# Surrogate-model predictions (not calculations)

WBaRhIn (F-43m) / ML-r²SCAN / bulk modulus K 77 GPa